Values estimated by a neural network for possibly hypothetical materials

Ca3La2B4Te4S8 (#194), Sb atom occupying a S lattice site (SbS), in the growth that favours it most by ML-r2SCAN with HSE06 band edges (remark: further charges may be stable) → formation energy for EF in the middle of the band gap 2.20 eV
Fr3CuSn4 (#59) by ML-HSE → electronic dielectric constant 8.9
Pb3SnBi4Te8 (#160) by ML-r2SCAN+rVV10 → εs 139
Ta2O5–ZrO2–TiO2 glass (28.2 mol% Ta2O5, 47.4 mol% ZrO2, 24.4 mol% TiO2) by ML-r2SCAN with HSE06's shift (remark: a learned potential made the glass; this method failed a lab check) → predicted Eg (Tauc) 4.45 eV